Task: estimate the ML-DFT (r2SCAN) result for the crystalline Nb$_3$ZrN$_4$/HfSiO$_4$ interface, with 4.5 interfacial O atoms per nm² (remark: a learned potential made the glass).
Answer: unrelaxed work of separation 3.0 J/m2

Q: What does ML-DFT (r2SCAN) give for the TcSi$_3$/ZrO$_2$ interface (remark: a learned potential made the glass)?
A: The unrelaxed work of separation is 1.8 J/m2.